Machine-learning estimates, not calculations

4H-SiC, Pt occupying one Si site with O at an interstitial site as its nearest neighbour / ML-HSE06 (remark: shallow levels aren't counted) / -2/-3 ionization level above the VBM: 3.09 eV
InGaZnO4 [P2/m], Mn_i interstitial beside Nb in place of one In atom, an ordered alloy / ML-HSE06 (remark: shallow levels aren't counted) / transition level above valence band (+5/+4): 0.77 eV
ZrO2 [P42/nmc], vacancy-assisted N on O sites (with V_O) in the -1 charge state, tetragonal / ML-estimated r2SCAN / kinetic barrier to long-range diffusion: 3.17 eV
cuprite (Cu2O), complex of a single Y atom replacing Cu and N at a site normally held by O at nearest-neighbour separation / ML-predicted HSE06 / binding energy (positive if they attract) (Fermi level at mid-gap): 1.47 eV
zinc-blende InP, vacancy of In next to interstitial Ni / estimated HSE06 / binding energy (positive if they attract) (Fermi level at the conduction band's bottom): 1.15 eV
rock-salt MgO, C on O's site next to interstitial Na / ML-estimated HSE06 (remark: shallow levels aren't counted) / transition level above valence band (+3/+1): 1.85 eV
hexagonal GaN, one Co atom in an interstitial position adjacent to substitutional Cd on the Ga site / ML-estimated HSE06 / fixed-charge binding energy (q = +2): 1.36 eV
HfO2, In_Hf with a neighbouring V_Hf carrying total charge -5, monoclinic / ML-HSE06 / migration energy: 2.32 eV
cubic Sc2O3 [Ia-3], Si on Sc's site next to interstitial C / surrogate HSE06 / pair binding energy (Si_Sc(+1) + C_i(-2) → Si_Sc–C_i(-1)): 2.19 eV
α-Al2O3, substitutional Mg on the Al site with a single Be atom replacing Al as its nearest neighbour / estimated HSE06 / binding energy (positive if they attract) (Be_Al(0) + Mg_Al(-1) → Be_Al–Mg_Al(-1)): 0.22 eV
GaSb [F-43m], vacancy-assisted Mo on Ga sites (with V_Ga) carrying total charge 0, zinc-blende / ML-predicted r2SCAN / diffusion barrier: 1.87 eV
C [Fd-3m], C vacancy as a nearest neighbour of Hf substituting for C / surrogate HSE06 / defect-pair binding energy for Hf_C(0) + v_C(-2) → Hf_C–v_C(-2): 9.76 eV
α-quartz SiO2 [P3221], interstitial Li next to interstitial Na / estimated HSE06 / binding energy (positive if they attract) (Li_i(+1) + Na_i(+1) → Li_i–Na_i(+2)): -1.1 eV
zinc-blende GaP, Fe_Ga substitution paired with a Se atom occupying a P site / ML-predicted HSE06 (remark: shallow levels aren't counted) / thermodynamic charge transition level (+1/0) from the valence band: 0.3 eV
β-Si3N4, P on the Si site next to an extra, interstitial Fe atom / ML-HSE06 (remark: shallow levels aren't counted) / position of the +2/+1 level above the VBM: 2.11 eV
diamond cubic Si [Fd-3m], single Au atom replacing Si with the Pd_Si substitutional defect as its nearest neighbour / ML-predicted HSE06 / binding energy for all-neutral constituents: 1.51 eV
hexagonal BN, B on N's site next to Sn on B's site / surrogate HSE06 (remark: shallow levels aren't counted) / +3/+1 level relative to the VBM: 0.17 eV
rhombohedral LaAlO3 [R-3c], nearest-neighbour configuration of one Fe atom in place of a host Al atom and one Al atom in an interstitial position / ML-predicted HSE06 / neutral-state association energy: 2.92 eV
tetragonal SrTiO3, I atom occupying an O site paired with an extra, interstitial Ni atom / estimated HSE06 (remark: shallow levels aren't counted) / thermodynamic charge transition level (+2/+1) from the valence band: 2.87 eV
zinc-blende SiGe, one Fe atom in an interstitial position directly beside B occupying one Si site, an ordered alloy / surrogate HSE06 / fixed-charge binding energy (q = 0): 0.53 eV
C54 TiSi2, Ni on Si moving with a neighbouring V_Si / ML-r2SCAN / long-range migration barrier: 1.17 eV
wurtzite AlN, nearest-neighbour pair of the Re-on-Al substitution and a single N vacancy / estimated HSE06 / binding energy associated with Re_Al(0) + v_N(+1) → Re_Al–v_N(+1): 1.39 eV
hexagonal La2O3, Br_int [-1] / surrogate r2SCAN / migration barrier: 0.92 eV
Si2N2O [Cmc21], tin replacing a silicon atom next to titanium in place of one silicon atom / estimated HSE06 / neutral binding energy: 0.11 eV